Surrogate-model predictions

Calculations on As on Si's site next to Li on Si's site in silicon with ML-estimated HSE06 yield a binding energy (positive if they attract) (Fermi level at the conduction band's bottom) of 1.19 eV.
With ML-predicted r2SCAN, we obtain for Mn in interstitial configuration with charge 0 in monoclinic HfO2 a migration barrier of 2.61 eV.
Calculations on the 1NN complex of the K_i defect with a single F interstitial in wurtzite GaN (space group P63mc) with ML-predicted HSE06 (remark: shallow levels aren't counted) yield a transition level above valence band (+1/0) of 0.28 eV.
Calculations on a complex of a vacancy on the C sublattice and one Ge atom in place of a host C atom at nearest-neighbour separation in diamond (C) with ML-estimated HSE06 yield a binding energy (positive if they attract) (Ge_C(0) + v_C(0) → Ge_C–v_C(0)) of 6.32 eV.
With surrogate HSE06, we obtain for a complex of one Fe atom in place of a host B atom and one Li atom in an interstitial position at nearest-neighbour separation in bulk hexagonal BN (remark: shallow levels aren't counted) a ε(0/-1) referenced to the valence band edge of 5.4 eV.
Calculations on the first-neighbour pair formed by the Ge-on-Si substitution and the Na_Si substitutional defect in β-Si3N4 with surrogate HSE06 yield a binding energy of the complex formed via Ge_Si(-2) + Na_Si(-3) → Ge_Si–Na_Si(-5) of -1.92 eV.
Calculations on an I atom occupying an O site beside C at a Hf site in Hf0.5Zr0.5O2 in hafnia's polar orthorhombic form, with Hf and Zr in alternate (001) planes with surrogate HSE06 (remark: shallow levels aren't counted) yield a +3/+1 thermodynamic level (from VBM) of 1.35 eV.
With ML-estimated HSE06, we obtain for an iron interstitial beside a Cr_i interstitial in zinc-blende GaSb a neutral binding energy of 0.39 eV.
With ML-HSE06, we obtain for Al at a site normally held by La and Br at a site normally held by O side by side in hexagonal La2O3 a binding energy for Al_La(0) + Br_O(+1) → Al_La–Br_O(+1) of 0.98 eV.
With ML-estimated HSE06, we obtain for Al on Si's site next to Cd on Si's site in α-quartz SiO2 (remark: shallow levels aren't counted) a -2/-3 level relative to the VBM of 4.52 eV.
With estimated HSE06, we obtain for Sn on Ga's site next to Te on P's site in cubic GaP a pair binding energy for a Fermi level at the valence band's top of -0.59 eV.
With surrogate HSE06, we obtain for Hf on In's site next to Si on O's site in bixbyite In2O3 (space group Ia-3) a stabilization energy of the pair in Hf_In(+1) + Si_O(+4) → Hf_In–Si_O(+5) of -1.33 eV.
With surrogate HSE06, we obtain for the 1NN complex of one Cr atom in an interstitial position with a vacancy on the O sublattice in α-Al2O3 (remark: shallow levels aren't counted) a ε(+2/+1) referenced to the valence band edge of 3.7 eV.
Calculations on Co atom at an interstitial site in the +1 charge state in SnO (space group P4/nmm) (tetragonal) with ML-r2SCAN yield a long-range migration barrier of 0.76 eV.
With ML-estimated HSE06, we obtain for Ca substituting for Ga paired with one W atom in place of a host Ga atom at nearest-neighbour distance in beta-Ga2O3 (space group C2/m) (remark: shallow levels aren't counted) a thermodynamic charge transition level (+1/0) from the valence band of 2.79 eV.
Calculations on the V_Se-Be_i pair in 2H-WSe2 (space group P63/mmc) with estimated HSE06 yield a pair binding energy at total charge +2 of 0.88 eV.